Properties predicted by machine learning for known or invented materials (not calculations)

* Zr₃N₄ in P6₃/m, antisite Zr on the N sublattice (ZrN): ML-DFT-HSE06 (remark: further charges may be stable) ε(1-/0) − Ev 2.30 eV
* GaAs0.5Sb0.5/In0.75Ga0.25As0.5P0.5 on GaAs(001): ML-HSE06 + SOC (remark: this method failed a lab check) valence band offset ΔEv (positive if lower in In₀.₇₅Ga₀.₂₅As₀.₅P₀.₅) 0.65 eV
* Ge₃O₃N₂ in Cc: ML-DFT-r2SCAN ΔEf -1.01 eV per atom
* CoSi₃ in I4/mmm, (107) facet: ML-DFT-r2SCAN E_vac − EF 4.79 eV